Estimated by a model fitted to DFT

[surrogate r2SCAN+rVV10] Pm-3m BaSnO3(110) on P63/mmc InGaO3(0001): work per unit area to separate the interface into two free surfaces = 1.91 J/m^2
[surrogate r2SCAN+rVV10] Ni(111)/V-terminated V3Si(111) (A15 type) (remark: this method has passed no lab check, and failed one on pairs that react): reversible work per unit area to separate the interface into two free surfaces = 4.45 J/m^2
[surrogate r2SCAN+rVV10] P63/mmc Dy(0001) on I41/amd MoB(001): work per unit area to separate the interface into two free surfaces = 3.78 J/m^2
[surrogate r2SCAN+rVV10] Fd-3m LuRh2(111) on Pn-3m Cu2O(111) (remark: this method failed a lab check: work of separation): work per unit area to separate the interface into two free surfaces = 3.28 J/m^2
[surrogate r2SCAN+rVV10] Fm-3m HoTe(100) on Pca21 HfO2(110) (remark: this method failed a lab check: work of separation): work per unit area to separate the interface into two free surfaces = 1.28 J/m^2
[surrogate r2SCAN+rVV10] Pm-3m YbHg(110) on R-3m Sb2Te2Se(0001) (remark: this method failed a lab check: work of separation): work per unit area to separate the interface into two free surfaces = 1.07 J/m^2
[surrogate r2SCAN+rVV10] Co2MnGe(100)/hexagonal Co(0001): work per unit area to separate the interface into two free surfaces = 4.7 J/m^2
[surrogate r2SCAN+rVV10] Ta(110)/Ga2O3(0001) (corundum structure) (remark: this method failed a lab check: a work of adhesion's change between two substrates): reversible work per unit area to separate the interface into two free surfaces = 1.93 J/m^2
[surrogate r2SCAN+rVV10] P6/mmm MgB2(10-11) on P-3m1 MgO2H2(0001) (remark: this method failed a lab check: work of separation): work per unit area to separate the interface into two free surfaces = 0.4 J/m^2
[surrogate r2SCAN+rVV10] BaNb4O6(001)/Pt2Si(101): work per unit area to separate the interface into two free surfaces = 1.43 J/m^2
[surrogate r2SCAN+rVV10] I4/mmm TiH2(101) on P63/mmc V2AlC(10-10): work per unit area to separate the interface into two free surfaces = 1.9 J/m^2
[surrogate r2SCAN+rVV10] Pt2B(0001)/Ag2F(01-11): work per unit area to separate the interface into two free surfaces = 2.18 J/m^2
[surrogate r2SCAN+rVV10] Co2MnSn(110)/TaRu(101): work per unit area to separate the interface into two free surfaces = 4.17 J/m^2
[surrogate r2SCAN+rVV10] Nb5Ge3(110)/B(01-12) (remark: this method failed a lab check: work of separation): work per unit area to separate the interface into two free surfaces = 4.16 J/m^2
[surrogate r2SCAN+rVV10] Ag(111) on YF3(010) (β-YF3 structure) (remark: this method failed a lab check: a work of adhesion's change between two substrates): reversible work per unit area to separate the interface into two free surfaces = 0.39 J/m^2
[surrogate r2SCAN+rVV10] TiRe(100)/CoAl(110): work per unit area to separate the interface into two free surfaces = 4.7 J/m^2
[surrogate r2SCAN+rVV10] P-3m1 La2O2S(0001) on P63/mmc CaIn2P2(0001): work per unit area to separate the interface into two free surfaces = 0.82 J/m^2
[surrogate r2SCAN+rVV10] Co2FeAl(110)/ZnSnAs2(110) (remark: this method failed a lab check: work of separation): work per unit area to separate the interface into two free surfaces = 2.37 J/m^2
[surrogate r2SCAN+rVV10] In(110)/WC(10-10): work per unit area to separate the interface into two free surfaces = 1.87 J/m^2
[surrogate r2SCAN+rVV10] P-3m1 SiTe2(0001) on Fd-3m ScNi2(111): work per unit area to separate the interface into two free surfaces = 2.78 J/m^2
[surrogate r2SCAN+rVV10] Ra(110)/TiTe2(0001): work per unit area to separate the interface into two free surfaces = 1.1 J/m^2
[surrogate r2SCAN+rVV10] Cs2P3(111)/AgCuS(100): work per unit area to separate the interface into two free surfaces = 0.48 J/m^2
[surrogate r2SCAN+rVV10] I-43d Cu15Si4(110) on P42/mnm MnF2(100) (remark: this method failed a lab check: work of separation): work per unit area to separate the interface into two free surfaces = 0.68 J/m^2
[surrogate r2SCAN+rVV10] Rh(100)/Nb3Ge(110): work per unit area to separate the interface into two free surfaces = 5.74 J/m^2
[surrogate r2SCAN+rVV10] P63/mmc Nb2GaC(0001) on C2/c SnNb2O6(100) (remark: this method failed a lab check: work of separation): work per unit area to separate the interface into two free surfaces = 1.58 J/m^2
[surrogate r2SCAN+rVV10] Na2O(110)/hexagonal MoS2(0001): work per unit area to separate the interface into two free surfaces = 0.42 J/m^2
[surrogate r2SCAN+rVV10] Mg(10-10)/4H SiC(0001)B (remark: this method failed a lab check: work of separation): work per unit area to separate the interface into two free surfaces = 2.94 J/m^2
[surrogate r2SCAN+rVV10] PdSi(011)/ZnWO4(110) (remark: this method failed a lab check: work of separation): work per unit area to separate the interface into two free surfaces = 1.99 J/m^2
[surrogate r2SCAN+rVV10] Fe2B(101)/TaB2(0001): work per unit area to separate the interface into two free surfaces = 4.91 J/m^2
[surrogate r2SCAN+rVV10] BaMoO3(111)/PdCoO2(0001): work per unit area to separate the interface into two free surfaces = 5.22 J/m^2
[surrogate r2SCAN+rVV10] Ti(0001)/SnO(001) (litharge type) (remark: this method failed a lab check: a work of adhesion's change between two substrates): reversible work per unit area to separate the interface into two free surfaces = 1.49 J/m^2
[surrogate r2SCAN+rVV10] Al3Sc(111)/Al2O3(11−20) (corundum structure) (remark: this method failed a lab check: a work of adhesion's change between two substrates): reversible work per unit area to separate the interface into two free surfaces = 1.26 J/m^2